Formula & Functional & Remark & Ideal work of separation (W$_{sep}$) [J/m^2] \\
\hline
TmNiSb(110)/BaMoO$_{4}$(001), fit 2 & ML-r²SCAN+rVV10 & this method failed a lab check & 1.02 \\
P3121 AlAsO4(0001) on Pm-3m FeNi3(111) & ML-r²SCAN+rVV10 & this method failed a lab check & 1.71 \\
Ru$_{7}$B$_{3}$(0001)/BaO(100), fit 2 & ML-r²SCAN+rVV10 & this method failed a lab check & 1.64 \\
Fm-3m HfC(100) on I4/mmm In(110) & ML-r²SCAN+rVV10 & this method failed a lab check & 1.40 \\